Y-Au compound Y3Au in #123 by ML-r2SCAN -> intensity reflection coefficient at 450 nm 47.0 %
Cr3MoPd15Sc9Zr6 in #149 by ML-r2SCAN -> intensity reflection coefficient at 450 nm 43.6 %
BaFeSi in Cmcm by ML-r2SCAN -> intensity reflection coefficient at 450 nm 37.0 %
V-W-Os compound V4W3Os in #47 by ML-r2SCAN -> intensity reflection coefficient at 450 nm 55.4 %
Al-Pd-Fe compound AlPdFe2 in #123 by ML-r2SCAN -> intensity reflection coefficient at 450 nm 51.1 %
Sr-Pt-Au-In compound Sr2PtAuIn4 in #38 by ML-r2SCAN -> intensity reflection coefficient at 450 nm 56.2 %
Al12Ca12FeRh3Ru8 in #2 by ML-r2SCAN -> intensity reflection coefficient at 450 nm 49.0 %
AgIr7Pd7Sb4Y3 in #166 by ML-r2SCAN -> intensity reflection coefficient at 450 nm 49.2 %